Estimates, from a fitted model

Columns: ML-estimated bandgap [eV]; ML-estimated Debye temperature [K]; ML-estimated maximum zone-centre phonon frequency [cm⁻¹]; ML-estimated melting point T_m [K]; ML-estimated formation enthalpy [eV/atom]
RbZn2Al3O7 = 4.99 459 885 1700 -2.8
H9Rb2Re [P-62m] = 5.52 203 2010 590 -0.24
AgAsI4 = 1.92 113 195 510 -0.19
CsCl0.99O0.01 = 7.83 162 116 910 -2.3
Ni0.96Zn0.04GeO3 = 3.96 577 797 1900 -1.7
GaSe0.6Bi0.4 [P-6m2] = 0.98 184 279 990 -0.55
CuGa0.49Al0.51S2 = 2.90 364 442 1500 -0.9
Co(BrO3)2 = 3.73 246 926 580 -0.27
TaSeCl3 [P2/c] = 1.72 148 408 680 -1.3
GeCl0.99O0.01 = 2.64 156 383 400 -0.64
Rb5P5Se12 = 2.15 136 484 720 -0.70
As2In3AgS2 = 0.76 212 306 1200 -0.40
MgNbO5H3 [P-1] = 4.33 530 2491 1100 -2.1
Li2Cu3O(SeO4)3 = 2.87 357 970 960 -1.1
Zn0.89Fe0.11S = 2.95 333 344 1600 -1.0
triberyllium diphosphide (Be3P2) = 1.56 751 677 2000 -0.49
PrV3O9 = 2.53 344 972 1300 -2.7
Ag2Te0.9Se0.1 = 0.21 147 181 1100 -0.11
Na6Ca3Be2Sn3Se14 = 2.16 211 453 1100 -1.2
FeCl1.9F0.1 [P4_2/mnm] = 4.15 236 369 930 -1.2
BaBeSiSe4 = 3.36 228 563 1400 -1.3
Cu0.73Al1.27S1.9 = 2.78 385 473 1400 -1.1
Li2Ga2SnSe6 = 2.27 223 370 1000 -0.8
CsMg2BBr2O3 = 6.59 227 1285 1200 -2.5
CdAg2SnS4 = 1.82 204 347 1200 -0.43
Li4Ca2MgSi1.92Ge0.08N6 = 4.15 696 917 1600 -1.1
Na2CaH4 = 4.87 510 1031 860 -0.41
NaInGeS4 = 2.98 212 416 1000 -0.8
YAg3Se3 = 1.11 191 202 1300 -0.8
diholmium tritelluride (Ho2Te3) [I4_1/amd] = 0.99 190 160 1800 -1.6
ScMn0.4Pd1.6SbO6 = 1.47 480 727 1600 -2.0
Lu2.82Gd0.18NbO7 = 3.80 417 872 2300 -3.6